formula & functional & interface energy [J/m²] \\
\hline
Yb3Si5 on CdS(0001) & ML-r2SCAN & -0.96 \\